compound  space group  case  theory  E_vac − E_VBM [eV]
Pb3BiNiNb3O13(33-1)  Cc  from the bulk band edges  ML-r2SCAN meta-GGA  5.83
In2Ti3S7(102)  P21/m  from the bulk band edges  ML-HSE06 hybrid DFT  5.48
Sb4H4N4O2Zn(010)  P21/c  from the bulk band edges  ML-r2SCAN+rVV10  4.85
C8H11NS7(1-10)  P-1  from the bulk band edges  ML-HSE06 hybrid DFT  5.40